Predictions of a model fitted to DFT for materials that may not exist (not calculations):

formula & symmetry & case & method & remark & result \\
\hline
tetragonal yttrium oxide fluoride & #129 & substitutional Rh impurity at the Y site & ML-hybrid DFT (HSE06) & further charges may be stable & (+1/0) donor level above the valence band 1.4 eV \\
monoclinic TaAsO$_5$ & #14 & (100) facet, from the bulk band edges & ML-DFT (r2SCAN) & - & valence band maximum below the vacuum level 9.4 eV \\
In$_{0.3125}$Ga$_{0.6875}$As$_{0.5}$P$_{0.5}$/In$_{0.5625}$Al$_{0.3125}$Ga$_{0.125}$P heterostructure, strained to GaAs (001) & - & - & ML-HSE06 + SOC & this method failed a lab check & CBM of In$_{0.5625}$Al$_{0.3125}$Ga$_{0.125}$P relative to In$_{0.3125}$Ga$_{0.6875}$As$_{0.5}$P$_{0.5}$ 0.3 eV \\
hexagonal Li$_4$Ca(O$_2$)$_3$ & #188 & O vacancy, growth conditions most conducive to defect formation & ML-r²SCAN with HSE06 band edges & further charges may be stable & formation energy with the Fermi level at midgap 0.4 eV \\
triclinic H$_8$Si$_9$C$_4$O$_{15}$F$_6$ & #1 & - & ML-DFT (r2SCAN) & without LO-TO splitting & highest Γ-point phonon frequency 3311 cm-1 \\
c-BN(001)–ScPd interface & - & - & ML-r²SCAN with HSE06 band edges & this method failed a lab check & E$_c$ − E$_F$ at the interface 3.3 eV \\
LaCu2Zn & R-3m & (0001) surface & ML-DFT (r2SCAN) & - & surface energy γ 1.1 J m⁻² \\
CoAl(110)/TaC(001) (rock salt type) & - & - & ML-r²SCAN+rVV10 & this method failed a lab check & reversible work per unit area to separate the interface into two free surfaces 2.8 J m⁻² \\
Ti3Al3VInMo32 & P-62m & - & ML-DFT (r2SCAN) & - & enthalpy of formation -0.1 eV per atom \\
monoclinic Pb$_4$MnSn$_{11}$O$_{16}$ (lead manganese tin oxide) & #6 & (001) facet & ML-DFT (r2SCAN) & - & surface energy γ 0.2 J m⁻² \\
triclinic NaAlH$_{10}$C$_3$N & #2 & neutral N vacancy, N-rich growth conditions & ML-r²SCAN+rVV10 & - & ΔE$_f$ 2.5 eV \\
orthorhombic RuOsSe$_4$ (ruthenium osmium selenide) & #18 & - & ML-hybrid DFT (HSE06) & - & estimated band gap E$_g$ 1.1 eV \\
orthorhombic intermetallic Ga$_3$Ni$_{12}$Ag$_2$ & #25 & - & ML-DFT (PBEsol) & - & room-temperature resistivity 12 μΩ cm \\
tetragonal Nb$_2$Al$_2$GePt$_{15}$ & #123 & - & ML-DFT (r2SCAN) & - & estimated band gap E$_g$ 0.0 eV \\
Mg2La on GaSb(110) & - & - & ML-DFT (r2SCAN) & - & interface energy -1.2 J m⁻² \\
tetragonal CuAs$_4$Sb$_4$Te & #79 & - & ML-r²SCAN+rVV10 & - & enthalpy of formation 0.0 eV per atom \\
hexagonal Ta$_2$Al$_2$Ni$_{16}$Sb$_{16}$Pt$_3$Au$_3$ & #194 & - & ML-r²SCAN+rVV10 & - & enthalpy of formation -0.3 eV per atom \\
Al$_{0.8125}$Ga$_{0.1875}$As$_{0.6875}$P$_{0.3125}$/In$_{0.25}$Al$_{0.75}$As$_{0.8125}$Sb$_{0.1875}$ heterostructure, strained to Al$_{0.9375}$Ga$_{0.0625}$As (001) & - & - & ML-HSE06 + SOC & this method failed a lab check & VBM of Al$_{0.8125}$Ga$_{0.1875}$As$_{0.6875}$P$_{0.3125}$ relative to In$_{0.25}$Al$_{0.75}$As$_{0.8125}$Sb$_{0.1875}$ -0.6 eV \\
K4TaNb3O8F8 & P2/c & - & ML-r²SCANh & without LO-TO splitting & highest Γ-point phonon frequency 952 cm-1 \\
Ca$_{0.5}$Pb$_{0.5}$Hf$_{0.5}$Ti$_{0.5}$O$_3$/SrTiO$_3$ heterostructure, strained to SrTiO$_3$ (001) & - & - & an ML model of a dielectric-dependent hybrid + SOC & this method failed a lab check & CBM of SrTiO$_3$ relative to Ca$_{0.5}$Pb$_{0.5}$Hf$_{0.5}$Ti$_{0.5}$O$_3$ -0.7 eV \\
tetragonal VOI$_2$Br & #138 & - & ML-r²SCAN+rVV10 & - & bulk modulus B 18 GPa \\
Ag1 As1 O5 Sn1 & C2/c, No. 15 & N-for-O substitution & ML-r²SCAN with HSE06 band edges & further charges may be stable & (+1/0) donor level above the valence band 0.2 eV \\
tetragonal Ca$_8$Te (calcium telluride) & #139 & - & ML-DFT (r2SCAN) & - & bulk modulus B 20 GPa \\
tetragonal Cs$_4$RhO$_6$ (cesium rhodium oxide) & #112 & - & ML-hybrid DFT (HSE06) & - & estimated band gap E$_g$ 1.3 eV \\
tetragonal intermetallic Ga$_8$Co$_3$Rh$_3$Au$_4$ & #123 & - & ML-DFT (r2SCAN) & - & plasma frequency 4.4 eV \\
PbZr$_x$Hf$_{1-x}$O$_3$ (x = 0.5)/NaTa$_x$Sb$_{1-x}$O$_3$ (x = 0.5) heterostructure, strained to KNbO$_3$ (001) & - & - & an ML model of a dielectric-dependent hybrid + SOC & this method failed a lab check & CBM of NaTa$_{0.5}$Sb$_{0.5}$O$_3$ relative to PbZr$_{0.5}$Hf$_{0.5}$O$_3$ 0.4 eV \\
monoclinic KNaTa$_2$Ca$_2$O$_8$ & #4 & - & ML-r²SCAN+rVV10 & - & average electron effective mass 1.0 m0 \\
orthorhombic Ti$_8$Mn$_2$V$_6$Mo$_3$Pd & #25 & - & ML-DFT (r2SCAN) & - & plasma frequency 2.6 eV \\
orthorhombic ordered W$_{0.5}$Mo$_{0.5}$Te$_2$ & #31 & (120) facet & ML-DFT (PBEsol) & - & surface energy γ 0.4 J m⁻² \\
a-La$_{0.8}$Ga$_{0.2}$O$_{1.5}$/InAlAs$_2$ interface & - & - & ML-r²SCAN with hybrid band edges & a learned potential made the glass; this method failed a lab check & electron tunneling barrier 1.8 eV \\
orthorhombic Zn$_3$Ni$_{12}$S$_{10}$O$_5$ & #46 & - & ML-DFT (r2SCAN) & - & bulk modulus B 113 GPa \\
InP(110) on a La$_2$Zr$_2$O$_7$(110) substrate & - & - & ML-r²SCAN+rVV10 with HSE06 band edges & - & VBM of InP relative to La$_2$Zr$_2$O$_7$ 2.5 eV \\